Estimates, from a fitted model

# ML-estimated energy gap [electronvolts]; ML-estimated θ_D [kelvins]; ML-estimated bulk modulus [GPa]; ML-estimated ΔH_f [eV/atom]
CrF12K6, 3.4 273 26.4 -2.85
Ag2H3C3P3Cl4, 2.8 174 13.3 -0.11
Ba2PrAlTe5, 1.4 173 32.6 -1.55
Y2ScMn3Co3O14, 1.3 534 184 -2.48
HoNi0.184Pt0.736Sb, 0.16 270 119 -1.21
TbNi2O5, 0.54 466 173 -1.94
Mg0.3Ga1.7O3, 5.1 549 175 -2.39
NiAsTe3 (C2/m), 0.36 184 40.6 -0.14
Mn0.94Sn0.06Se2, 1.4 246 51 -0.60
Na3YF6, 10.0 394 45.3 -3.58
MnCa3Nb2O9, 2.5 514 148 -3.09
Rb4FeF6 (R-3c), 3.9 241 33.8 -2.80
KNa2As, 1.0 274 24.0 -0.53
CuFe0.91Mn0.09O2, 1.3 418 150 -1.35
PrTl0.97Li0.03W2O8, 3.6 296 106 -2.49
RuSi0.79Ge0.21, 0.25 459 204 -0.59